These calculated values have been blurred a little, so none is exact

{"formula": "monoclinic ZrO2", "sg": "P21/c", "case": "Cl on O's site next to F on O's site", "xc": "approximate HSE06", "Ec − ε(+4/+2) [eV]": 5.31}